Neural-network predictions for real and hypothetical materials:

Cu2 Ga1 Pd1 Sc4 in R3̄m, No. 166 by ML-r2SCAN → absorption cross section per unit volume of a small sphere in water from 400 to 700 nm 21.8 μm²/μm³
Ba3 Hg1 O9 Ta2 in P3̄m1, No. 164 by ML-r2SCAN shifted to the HSE06 gap → birefringence Δn at long wavelengths 0.0105
Bi3 La1 Mg3 in R3̄, No. 148 by ML-r2SCAN+rVV10 and r2SCAN → electron effective mass including polaronic renormalisation 0.71 m_0
Ag1 Cs1 In3 Rb1 Te6 in C2/c, No. 15, calculated at 300 K by ML-r2SCAN → frequency below which phonons contribute 50% of κL 18.0 cm^-1
Ca3 O1 Sn1 in Pm3̄m, No. 221 by ML-r2SCAN → cohesive energy Ec including the spin-orbit interaction 4.26 eV/atom
Cu2 Ni3 Pt2 in C2/m, No. 12 by ML-r2SCAN → interband ε2 at 1.25 eV 41.7
Cs3Sb2Br9 in P-3m1 by ML-r2SCAN+rVV10 → estimated hydrostatic deformation potential of the lowest direct gap (dE/d ln V) 2.08 eV
LaPt4Zn8 in Pmm2 by ML-r2SCAN → R at λ = 650 nm 67.5 %